Crystal & Theory & Remark & εs \\
\hline
amorphous Si31C43H26 at 2.085 g/cm³ & ML-r2SCAN meta-GGA & a learned potential made the glass & 7.3 \\
amorphous Si0.58Ta0.15B0.15Ca0.12O1.19N0.46 & ML-r2SCAN meta-GGA & a learned potential made the glass & 8 \\